Machine-learned estimates follow: all values approximate what the named method would give, and none is a calculation or measurement. Some random noise has been added.

Applied to Cl on Ge's site next to interstitial Li in diamond-cubic Ge (Fd-3m), ML-HSE06 gives the complex binding energy (isolated defects minus complex) for neutral pair from neutral constituents as 1.14 eV.
The table lists the ML-HSE06 stepwise interstitial binding energy for the defect in diamond cubic elemental silicon made by adding cobalt at an interstitial site to a vacant site bordered by one Ga in substitutional positions (remark: all defects neutral) as 3.4 eV.
Turning to Rh(001) in contact with rutile-type TiO2(110) across an interface containing boron at 6.5 atoms per nm² (remark: this method failed a lab check: a work of adhesion's change between two substrates), the ML-r2SCAN+rVV10 work of separation after relaxation amounts to 1.47 J/m².
The predicted binding energy (neutral defects, positive if bound) for Cd on Si's site next to interstitial S in diamond cubic Si (Fd-3m), using ML-HSE06, is 1.62 eV.
